# A fitted model's guesses (not first-principles results)

Mg8NiGa2 (C2/m) by ML-r2SCAN → free-carrier plasma frequency 4.89 eV
Mg18Zr2Ge3Sb4 (C2/m) by ML-r2SCAN → free-carrier plasma frequency 2.56 eV
ScMn3Si7 (R-3c) by ML-r2SCAN → free-carrier plasma frequency 1.00 eV
Y2Zr3Ge4MoIr3 (No. 51) by ML-r2SCAN → free-carrier plasma frequency 2.40 eV
Ga2CuSi2Sn2 (I4/mmm) by ML-r2SCAN, from the Fermi surface → average plasma frequency 6.59 eV
ZrCr2Co2Ni2Pt12 (P4/mmm) by ML-r2SCAN → free-carrier plasma frequency 3.93 eV
CaTiCu2 (No. 123) by ML-r2SCAN → free-carrier plasma frequency 3.67 eV
Ca4InCuSiPd4 (No. 164) by ML-r2SCAN → free-carrier plasma frequency 3.73 eV
Co2BPd3Pt2 (No. 187) by ML-r2SCAN → free-carrier plasma frequency 4.57 eV
Sr3Sc9Al6Ag (No. 123) by ML-r2SCAN → free-carrier plasma frequency 1.86 eV
Nb3Ga2S2 (No. 166) by ML-r2SCAN → free-carrier plasma frequency 3.51 eV
PrZr2Ga8Pt2C2 (No. 38) by ML-r2SCAN → free-carrier plasma frequency 3.16 eV
RhZn (Cmcm) by ML-r2SCAN → free-carrier plasma frequency 5.56 eV
Fe5O3 (No. 25) by ML-r2SCAN → free-carrier plasma frequency 1.95 eV
RhTe2 (Pa-3) by ML-r2SCAN → free-carrier plasma frequency 3.65 eV
Mg2Ni3PtP4 (No. 115) by ML-r2SCAN → free-carrier plasma frequency 4.07 eV